Estimated by a model fitted to DFT

When a single Li interstitial adjacent to the Co_i defect in 3C-SiC in F-43m is calculated with ML-estimated HSE06, the binding energy (attraction positive) for Co_i(+2) + Li_i(+1) → Co_i–Li_i(+3) is -0.79 eV.
We ran ML-predicted HSE06 on sulfur at a silicon site paired with a Cr_i interstitial in diamond cubic Si and found that its binding energy of the pair in charge state +1 is 1.23 eV.
We ran surrogate HSE06 on barium replacing a hafnium atom paired with a hafnium atom at an interstitial site in m-HfO2 and found that its defect-pair binding energy for Ba_Hf(-2) + Hf_i(+2) → Ba_Hf–Hf_i(0) is 1.57 eV.
We ran ML-HSE06 on a Ge_Ga substitution paired with an extra, interstitial Co atom in β-Ga2O3 in C2/m and found that its binding energy evaluated at the conduction band's bottom is -0.2 eV.
We ran ML-HSE06 on P on Al's site next to interstitial C in α-Al2O3 and found that its binding energy for P_Al(-2) + C_i(-2) → P_Al–C_i(-4) is 1.43 eV.